tetragonal AuZn$_{2}$Bi in P4/mmm, Bi_Au–Au_Bi double antisite, charge: 0; ML-DFT (r2SCAN); close anti-site pair energy 0.56 eV
rhombohedral Sr$_{3}$In$_{2}$GaAg$_{2}$Ge$_{3}$ in R$\bar{3}$, Ga_Ag–Ag_Ga double antisite, charge: 0; ML-DFT (r2SCAN); close anti-site pair energy 0.16 eV
monoclinic EuMoS$_{4}$F in P2$_{1}$/c, Eu_Mo–Mo_Eu double antisite, charge: 0; ML-DFT (r2SCAN); close anti-site pair energy 3.58 eV
Sr6Mg10Cu5Cl28F14 in I4/m, Sr and Cu on each other's sites, charge: 0; ML-DFT (r2SCAN); close anti-site pair energy 1.95 eV
orthorhombic CaMg$_{4}$Ga in Pmma, Mg_Ga–Ga_Mg double antisite, charge: 0; ML-DFT (r2SCAN); close anti-site pair energy 0.59 eV
MnCo2B in Pnma, Co and Mn on each other's sites, charge: 0; ML-DFT (r2SCAN); close anti-site pair energy 0.20 eV
monoclinic Ba$_{2}$NiSn$_{2}$ in C2/m, Ni_Sn–Sn_Ni double antisite, charge: 0; ML-DFT (r2SCAN); close anti-site pair energy 1.37 eV
GdTi3AlTl12O15 in C2/c, Al and Gd on each other's sites, charge: 0; ML-DFT (r2SCAN); close anti-site pair energy 1.62 eV
trigonal Al$_{5}$Si in P$\bar{3}$m1, Al_Si–Si_Al double antisite, charge: 0; ML-DFT (r2SCAN); close anti-site pair energy 0.05 eV
PbHfO3 in Pbam, Pb and Hf on each other's sites, charge: 0; ML-DFT (r2SCAN); close anti-site pair energy 2.83 eV
tetragonal ordered In$_{0.5}$Ga$_{0.5}$ in I4$_{1}$/a, Ga_In–In_Ga double antisite, charge: 0; ML-DFT (r2SCAN); close anti-site pair energy 0.30 eV
triclinic lutetium nickelate in P$\bar{1}$, Lu_Ni–Ni_Lu double antisite, charge: 0; ML-r²SCAN+U; close anti-site pair energy 2.15 eV